bilayer SnP2S6 / ML-r2SCAN+rVV10 (remark: this method failed a lab check) / interfacial work of separation 0.25 J/m2
bilayer Ni2BiTe2 / ML-r2SCAN+rVV10 (remark: this method failed a lab check) / interfacial work of separation 0.44 J/m2
bilayer LaCl2 / ML-r2SCAN+rVV10 (remark: this method failed a lab check) / interfacial work of separation 0.21 J/m2
bilayer Mn2NI2 / ML-r2SCAN+rVV10 (remark: this method failed a lab check) / interfacial work of separation 0.26 J/m2
bilayer NbOsSe4 / ML-r2SCAN+rVV10 (remark: this method failed a lab check) / interfacial work of separation 0.37 J/m2
bilayer SbAs2Se / ML-r2SCAN+rVV10 (remark: this method failed a lab check) / interfacial work of separation 0.35 J/m2
bilayer MnSe / ML-r2SCAN+rVV10 (remark: this method failed a lab check) / interfacial work of separation 0.35 J/m2
bilayer FeC2N2S2 / ML-r2SCAN+rVV10 (remark: this method failed a lab check) / interfacial work of separation 0.22 J/m2
bilayer TaCoTe2 / ML-r2SCAN+rVV10 (remark: this method failed a lab check) / interfacial work of separation 0.37 J/m2
bilayer GaSiS / ML-r2SCAN+rVV10 (remark: this method failed a lab check) / interfacial work of separation 0.25 J/m2
bilayer CuC2S2O6F6 / ML-r2SCAN+rVV10 (remark: this method failed a lab check) / interfacial work of separation 0.16 J/m2
bilayer MgTl2Se4 / ML-r2SCAN+rVV10 (remark: this method failed a lab check) / interfacial work of separation 0.28 J/m2
bilayer Ta2PtS6 / ML-r2SCAN+rVV10 (remark: this method failed a lab check) / interfacial work of separation 0.34 J/m2
bilayer PbTa2Te4 / ML-r2SCAN+rVV10 (remark: this method failed a lab check) / interfacial work of separation 0.37 J/m2
bilayer TaNi2Te3 / ML-r2SCAN+rVV10 (remark: this method failed a lab check) / interfacial work of separation 0.35 J/m2
bilayer TaIrTe4 / ML-r2SCAN+rVV10 (remark: this method failed a lab check) / interfacial work of separation 0.35 J/m2